Estimates, from a fitted model

# ML-estimated band gap [eV]; ML-estimated enthalpy of formation [eV/atom]; ML-estimated polycrystalline shear modulus [GPa]; ML-estimated highest Raman-active frequency [cm⁻¹]; ML-estimated average atomic volume [Å³/atom]
NbGeS4 | 1.4, -0.78, 24, 471, 21.3
Sr2H3Br | 3.1, -1.1, 25, 1033, 18.10
Tl2SeO3 (thallium(I) selenite) | 3.3, -0.9, 9, 660, 19.79
NaSc5Ti2S5O7 | 1.8, -2.9, 45, 667, 15.10
Cd0.8Mg0.2Se | 2.2, -0.9, 15, 286, 27.6
Ag1.7Au0.3S | 1.2, -0.12, 12, 320, 19.33
Ag2SnHgS4 | 1.4, -0.30, 15, 351, 24.3
La5S7 | 2.3, -2.5, 33, 285, 24.3